amorphous Ta75Ge10Hf8Ba7 oxide; ML-r2SCAN+rVV10 (remark: a learned potential made the glass); formation energy: -3.0 eV atom⁻¹
amorphous Si86Zr14 oxynitride with 78% N; ML-r2SCAN+rVV10 (remark: a learned potential made the glass); mass per unit volume: 3.4 g cm⁻³